Machine-learning estimates, not calculations

When a nearest-neighbor pair of an extra, interstitial silicon atom and a Li_i interstitial in silicon is calculated with estimated HSE06, the Fermi-level-dependent binding energy at the conduction band's bottom is 1.42 eV.
When copper in place of one gallium atom next to a tungsten atom occupying a gallium site in wurtzite GaN is calculated with surrogate HSE06, the binding energy (positive if they attract) (Cu_Ga(-1) + W_Ga(+2) → Cu_Ga–W_Ga(+1)) is 2.18 eV.
We ran ML-HSE06 on the N_C substitutional defect adjacent to Li at an interstitial site in 3C-SiC and found that its binding energy with pair and constituents neutral is -0.25 eV.
When the V_Hf-N_i pair in monoclinic HfO2 is calculated with ML-predicted HSE06, the binding energy (Fermi level at the conduction band's bottom) is -1.14 eV.
We ran surrogate HSE06 on B on Si's site next to a vacancy of Si in alpha-quartz SiO2 in P3221 and found that its energy released by the reaction B_Si(-1) + v_Si(-1) → B_Si–v_Si(-2) is 0.37 eV.
We ran ML-HSE06 on fluorine in place of one oxygen atom next to sulfur substituting for oxygen in HfZrO4 in Pc (an ordered alloy) and found that its reaction energy gain for F_O(-1) + S_O(0) → F_O–S_O(-1) is 0.45 eV.
We ran ML-estimated HSE06 on the B_Al-H_i complex in alpha-Al2O3 in R-3c and found that its stabilization energy of the pair in B_Al(+1) + H_i(+1) → B_Al–H_i(+2) is 0.34 eV.